# Machine-learning estimates for materials that may not exist

a-(Al2O3)0.338(SiO2)0.496(Y2O3)0.165 / ML-HSE06 (remark: a learned potential made the glass) / estimated energy gap including band tails: 5.59 eV